Neural-network predictions for real and hypothetical materials:

(0 1 1)-oriented Cu2SeO4 surface (space group Fddd), from the bulk band edges / ML-HSE06 hybrid DFT / ionization potential (IP): 6.4 eV
(1 1 0)-oriented V2ZnBi2O9 surface (space group Cmc2_1), from the bulk band edges / ML-HSE06 hybrid DFT / ionization potential (IP): 7.8 eV
(3 3 1)-oriented Sn6TlBN6 surface (space group P-43m), from the bulk band edges / ML-HSE06 hybrid DFT / ionization potential (IP): 4.8 eV
NaBaY(BO3)2 (space group R-3), (01-12) surface, from the bulk band edges / ML-r2SCAN meta-GGA / ionization potential (IP): 5.7 eV
(1 0 0)-oriented AgAs2F12 surface (space group P-1), from the bulk band edges / ML-HSE06 hybrid DFT / ionization potential (IP): 11.3 eV
YTiTaO6 (yttrium titanium tantalum oxide) (space group P2_1/c), (1 0 -1) face, from the bulk band edges / ML-HSE06 hybrid DFT / ionization potential (IP): 8.2 eV
NiRhIO6 (space group P-31c), (10-12) surface, from the bulk band edges / ML-r2SCAN meta-GGA / ionization potential (IP): 6.7 eV
(1 1 1)-oriented In3SbS6 surface (space group P2_1/m), from the bulk band edges / ML-r2SCAN+rVV10 / ionization potential (IP): 6.3 eV
(1 1 2)-oriented MnCo2Li5O8 surface (space group P2_12_12_1), from the bulk band edges / ML-HSE06 hybrid DFT / ionization potential (IP): 6.4 eV
(1 0 0)-oriented Ta2SrTeO9 surface (space group P2_1), from the bulk band edges / ML-HSE06 hybrid DFT / ionization potential (IP): 8.7 eV
Ge2Si (space group P43212), (001) surface, from the bulk band edges / ML-HSE06 hybrid DFT / ionization potential (IP): 5.1 eV
(11-20)-oriented MoCa6O12 surface (space group R-3), from the bulk band edges / ML-r2SCAN meta-GGA / ionization potential (IP): 4.3 eV